{"formula": "rubidium rhenium fluoride (RbReF₈)", "sg": "P4/nmm, No. 129", "xc": "ML-DFT-r2SCAN", "electron band mass [m_0]": 15.8}